Properties predicted by machine learning for real and hypothetical materials (not simulated directly)

According to ML-r2SCAN+rVV10 with HSE06 band edges, PdSe2 monolayer contacted by V(110) (remark: this method failed a lab check) has an n-SBH of 1.13 eV.